ML-r2SCAN+rVV10 predicts that a dilute Ba solute in Bi (C2/m) has a solution enthalpy referenced to the pure solute element of -1.81 eV.